Approximate values: calculated results with some random noise added.

Approximate HSE predicts the pairing energy ((Ga_{As}–Mg_{Ga}) (q = 0) from Ga_{As} (q = +1) + Mg_{Ga} (q = -1), positive means attraction) for antisite Ga on the As sublattice adjacent to Mg on the Ga site in zinc-blende GaAs (F-43m, #216) to be about 0.7 eV.
Evaluating the pairing energy ((P_{Si}–Ti_{Si}) (q = -2) from P_{Si} (q = -1) + Ti_{Si} (q = -1), positive means attraction) for P on the Si site adjacent to Ti on the Si site in beta-Si3N4 with approximate PBE0 gives about -0.09 eV.
Next is N on O's site next to a vacancy of La in rhombohedral LaAlO3 (R-3c), where approximate PBE0 puts the pairing energy ((N_{O}–Va_{La}) (q = -3) from N_{O} (q = 0) + Va_{La} (q = -3), positive means attraction) at 0.23 eV.
We report the approximate HSE pairing energy ((C_{N}–O_{N}) (q = +1) from C_{N} (q = 0) + O_{N} (q = +1), positive means attraction) for C on N's site next to O on N's site in wurtzite GaN (P63mc) as about -0.1 eV.
The pairing energy (Fermi level at the host's own trapped hole's level, positive means attraction) obtained with approximate HSE for Si on Hf's site next to interstitial N in monoclinic HfO2 (P21/c) (remark: N_i can rearrange into a lower defect) is about 2.75 eV.
Result for S on O's site next to interstitial N in monoclinic HfO2 (P21/c) (remark: S_O–N_i(+3) can rearrange into a lower defect; S_O–N_i can rearrange into a lower defect; N_i can rearrange into a lower defect; a level of S_O–N_i may be missing), approximate PBE0 level, pairing energy ((S_{O}–N_{i}) (q = +3) from S_{O} (q = +2) + N_{i} (q = +1), positive means attraction): about 0.59 eV.
Property: pairing energy ((Mg_{In}–N_{O}) (q = +2) from Mg_{In} (q = -1) + N_{O} (q = +3), positive means attraction); system: Mg on In's site next to N on O's site in bixbyite In2O3 (Ia-3); approximate HSE value: 2.44 eV.
As for substitutional S adjacent to substitutional Si in C (Fd-3m, #227), the pairing energy ((S_{C}–Si_{C}) (q = -1) from S_{C} (q = -1) + Si_{C} (q = 0), positive means attraction) with approximate r²SCAN comes out at -0.08 eV.
In this work, the pairing energy ((Ta_{Hf}–Zr_{Hf}) (q = -3) from Ta_{Hf} (q = -3) + Zr_{Hf} (q = 0), positive means attraction) for Ta on Hf's site next to Zr on Hf's site in HfO2 (Pca21) (remark: some electrons of Ta_Hf(-3) may be the host's own) at the approximate PBE0 level is about 0.0 eV.
The value we adopt for the approximate PBE0 pairing energy ((N_{O}–H_{i}) (q = 0) from N_{O} (q = -1) + H_{i} (q = +1), positive means attraction) of N on O's site next to interstitial H in rutile GeO2 (P42/mnm) is 1.71 eV.
Next is Ga on Si's site next to interstitial Na in diamond cubic Si (Fd-3m), where approximate HSE puts the pairing energy (Fermi energy at the valence band edge, positive means attraction) at 0.26 eV.
Entry for substitutional Te adjacent to the H interstitial in diamond cubic Si (Fd-3m, #227): approximate r²SCAN pairing energy ((Te_{Si}–H_{i}) (q = +1) from Te_{Si} (q = +2) + H_{i} (q = -1), positive means attraction) = 1.8 eV.
Applied to substitutional Be adjacent to substitutional Be in cubic diamond (C), approximate HSE gives the pairing energy ((Be_{C}–Be_{C}) (q = +1) from Be_{C} (q = 0) + Be_{C} (q = +1), positive means attraction) as 3.11 eV.
With the approximate HSE functional, the pairing energy (Fermi energy at the valence band edge, positive means attraction) for C on N's site next to Y on Al's site in wurtzite AlN (P63mc) (remark: C_N–Y_Al(+4) may not be converged; C_N(+5) may not be converged) works out to 1.48 eV.
